formula, space group, case, method, remark, result
CuMgVO4, Cmcm, substitutional Ag impurity at the Mg site (Ag_Mg), ML-hybrid DFT (HSE06), further charges may be stable, transition level above valence band (+1/0) 0.13 eV
a-W0.67Ti0.33O2.67, -, -, ML-r2SCAN+rVV10, a learned potential made the glass, Young's modulus 47.8 GPa